Estimates for ideal, clean interfaces

{"compound": "ZrTe₂(0001) [P3̄m1] on Mg₃Sb₂(0001) [P3̄m1]", "method": "ML-predicted r2SCAN+rVV10", "remark": "this method failed a lab check: work of separation", "ideal work of separation (W_sep) [J/m2]": 0.6}
{"compound": "Pt₂B(0001) [P6₃/mmc] on TiGa₃(101) [I4/mmm]", "method": "ML-predicted r2SCAN+rVV10", "ideal work of separation (W_sep) [J/m2]": 3.6}
{"compound": "ZrW₂(111) [Fd3̄m] on PdCu₃(111) [Pm3̄m]", "method": "ML-predicted r2SCAN+rVV10", "ideal work of separation (W_sep) [J/m2]": 4.4}
{"compound": "Cu₃Al(001) [Pmmn] on Ba₂ZnN₂(001) [I4/mmm]", "method": "ML-predicted r2SCAN+rVV10", "remark": "this method failed a lab check: work of separation", "ideal work of separation (W_sep) [J/m2]": 1.7}
{"compound": "Fm-3m Ag(100) on Fddd Ag2SeO4(011)", "method": "ML-predicted r2SCAN+rVV10", "remark": "this method failed a lab check: work of separation", "ideal work of separation (W_sep) [J/m2]": 1.2}
{"compound": "VH₂(111) [Fm3̄m] on Bi(0001) [R3̄m]", "method": "ML-predicted r2SCAN+rVV10", "ideal work of separation (W_sep) [J/m2]": 0.6}
{"compound": "LuRh₂(100) [Fd3̄m] on Ir₂Si(010) [Pnma]", "method": "ML-predicted r2SCAN+rVV10", "ideal work of separation (W_sep) [J/m2]": 4.1}
{"compound": "Ibam V6Si5(110) on P-3m1 SrMg2Bi2(10-11)", "method": "ML-predicted r2SCAN+rVV10", "remark": "this method failed a lab check: work of separation", "ideal work of separation (W_sep) [J/m2]": 1.5}
{"compound": "MgTiO₃(101̄4) (ilmenite structure)–Ag(001) interface", "method": "ML-predicted r2SCAN+rVV10", "remark": "this method failed a lab check: a work of adhesion's change between two substrates", "separation work [J/m2]": 0.7}
{"compound": "Ba₃Nb₂O₈(0001) [R3̄m] on CrN(100) [Fm3̄m]", "method": "ML-predicted r2SCAN+rVV10", "ideal work of separation (W_sep) [J/m2]": 0.5}
{"compound": "Sc₃InN(111) [Pm3̄m] on Ge₄As₂Te₇(0001) [R3̄m]", "method": "ML-predicted r2SCAN+rVV10", "remark": "this method failed a lab check: work of separation", "ideal work of separation (W_sep) [J/m2]": 1.6}
{"compound": "MoN(101̄1) (δ-MoN structure)–Pb(001) interface", "method": "ML-predicted r2SCAN+rVV10", "remark": "this method has passed no lab check, and failed one on pairs that react", "separation work [J/m2]": 1.6}
{"compound": "DyH₂(110) [Fm3̄m] on InSe(0001) [P6₃/mmc]", "method": "ML-predicted r2SCAN+rVV10", "remark": "this method failed a lab check: work of separation", "ideal work of separation (W_sep) [J/m2]": 0.7}
{"compound": "P4/mmm MnAl(001) on I-42d CuPN2(110)", "method": "ML-predicted r2SCAN+rVV10", "remark": "this method failed a lab check: work of separation", "ideal work of separation (W_sep) [J/m2]": 2.7}
{"compound": "ZrSi(111) (FeB structure)–Sr(111) interface", "method": "ML-predicted r2SCAN+rVV10", "remark": "this method has passed no lab check, and failed one on pairs that react", "separation work [J/m2]": 1.6}
{"compound": "P-6m2 WC(10-10) on Pm-3m SrHg(100)", "method": "ML-predicted r2SCAN+rVV10", "ideal work of separation (W_sep) [J/m2]": 2.9}
{"compound": "Ti₃O(0001) [P3̄1c] on BaSnF₆(112̄0) [R3̄]", "method": "ML-predicted r2SCAN+rVV10", "remark": "this method failed a lab check: work of separation", "ideal work of separation (W_sep) [J/m2]": 3.7}
{"compound": "ScPd₃(110) [Pm3̄m] on NbRu(111) [P4/mmm]", "method": "ML-predicted r2SCAN+rVV10", "ideal work of separation (W_sep) [J/m2]": 4.6}
{"compound": "Cr₃Si(111) [Pm3̄n] on MoTe₂(001) [P2₁/m]", "method": "ML-predicted r2SCAN+rVV10", "ideal work of separation (W_sep) [J/m2]": 1.8}
{"compound": "Fe(110) on Na2O(110) (antifluorite structure)", "method": "ML-predicted r2SCAN+rVV10", "remark": "this method failed a lab check: a work of adhesion's change between two substrates", "separation work [J/m2]": 1.4}
{"compound": "ScS(100) [Fm3̄m] on NbGa₃(101) [I4/mmm]", "method": "ML-predicted r2SCAN+rVV10", "ideal work of separation (W_sep) [J/m2]": 1.4}
{"compound": "Tm(101̄1) [P6₃/mmc] on YSb(100) [Fm3̄m]", "method": "ML-predicted r2SCAN+rVV10", "ideal work of separation (W_sep) [J/m2]": 1.8}
{"compound": "Al(111) [Fm3̄m] on BaAg₅(0001) [P6/mmm]", "method": "ML-predicted r2SCAN+rVV10", "ideal work of separation (W_sep) [J/m2]": 1.9}
{"compound": "AgMg(110) on Ta2O5(100) (B-type pentoxide structure)", "method": "ML-predicted r2SCAN+rVV10", "remark": "this method failed a lab check: a work of adhesion's change between two substrates", "separation work [J/m2]": 1.1}
{"compound": "B-terminated Mo₂B(001) (CuAl2 structure)–Pb(001) interface", "method": "ML-predicted r2SCAN+rVV10", "remark": "this method has passed no lab check, and failed one on pairs that react", "separation work [J/m2]": 1.6}
{"compound": "P-6m2 TaN(11-20) on P-3m1 MgAl2C2(0001)", "method": "ML-predicted r2SCAN+rVV10", "remark": "this method failed a lab check: work of separation", "ideal work of separation (W_sep) [J/m2]": 3}
{"compound": "RbF(100) [Fm3̄m] on RbLaS₂(101̄4) [R3̄m]", "method": "ML-predicted r2SCAN+rVV10", "ideal work of separation (W_sep) [J/m2]": 0.4}
{"compound": "ThNi₂(101̄1) [P6/mmm] on Pt(100) [Fm3̄m]", "method": "ML-predicted r2SCAN+rVV10", "ideal work of separation (W_sep) [J/m2]": 4.7}
{"compound": "Fm-3m Co(111) on Pm-3m NdZn(100)", "method": "ML-predicted r2SCAN+rVV10", "ideal work of separation (W_sep) [J/m2]": 3.2}
{"compound": "ZrSi₂(001) (C49 structure)–Pt(111) interface", "method": "ML-predicted r2SCAN+rVV10", "remark": "this method has passed no lab check, and failed one on pairs that react", "separation work [J/m2]": 4.6}
{"compound": "P63/mmc Be(0001) on R-3m RbSmS2(10-14)", "method": "ML-predicted r2SCAN+rVV10", "remark": "this method failed a lab check: work of separation", "ideal work of separation (W_sep) [J/m2]": 0.9}
{"compound": "Pm-3m HfIr3(110) on Cmce BaSiN2(010)", "method": "ML-predicted r2SCAN+rVV10", "remark": "this method failed a lab check: work of separation", "ideal work of separation (W_sep) [J/m2]": 1.3}